Estimated by a model fitted to DFT

I4/mcm Zr2Si(211) on Fm-3m Au(111) was studied in surrogate r2SCAN+rVV10, where its ideal work of separation equals 3.14 J/m^2.

Within surrogate r2SCAN+rVV10, ZnO(0001)A covered by Pa(110) (remark: this method failed a lab check: work of separation) is found to have an ideal work of separation of 4.12 J/m^2.

Within surrogate r2SCAN+rVV10, Ho(0001) covered by CoGe(110) is found to have an ideal work of separation of 3.62 J/m^2.

Within surrogate r2SCAN+rVV10, ZrC(100) covered by TiIr3(100) is found to have an ideal work of separation of 3.27 J/m^2.

Within surrogate r2SCAN+rVV10, Cu3TaSe4(110) covered by CoGa(110) (remark: this method failed a lab check: work of separation) is found to have an ideal work of separation of 1.01 J/m^2.

PdGe(101) covered by TaNi3(010) was studied in surrogate r2SCAN+rVV10, where its ideal work of separation equals 3.76 J/m^2.

Hf5Te4(110) covered by PdCoO2(0001) was studied in surrogate r2SCAN+rVV10, where its ideal work of separation equals 3.26 J/m^2.

Within surrogate r2SCAN+rVV10, Fm-3m TaC(100) on Fd-3m Ge(100) (remark: this method failed a lab check: work of separation) is found to have an ideal work of separation of 1.39 J/m^2.

Within surrogate r2SCAN+rVV10, KSmS2(10-14) covered by K2UO4(001) is found to have an ideal work of separation of 0.66 J/m^2.

Within surrogate r2SCAN+rVV10, SrSnO3(010) covered by RbGeI3(100) is found to have an ideal work of separation of 0.83 J/m^2.

TaNi3(001) covered by ScPt3(111) was studied in surrogate r2SCAN+rVV10, where its ideal work of separation equals 4.22 J/m^2.

Within surrogate r2SCAN+rVV10, CoF2(100) covered by cubic ZnS(110) is found to have an ideal work of separation of 0.29 J/m^2.

HfTe2(0001) covered by Cu3Au(111) was studied in surrogate r2SCAN+rVV10, where its ideal work of separation equals 0.88 J/m^2.

Within surrogate r2SCAN+rVV10, β-W(110) covered by NdB6(111) is found to have an ideal work of separation of 3.3 J/m^2.

Within surrogate r2SCAN+rVV10, CoSi2(111) covered by SrHg(100) is found to have an ideal work of separation of 2.24 J/m^2.

Cmcm VB(010) on Im-3m Na(110) was studied in surrogate r2SCAN+rVV10, where its ideal work of separation equals 1.49 J/m^2.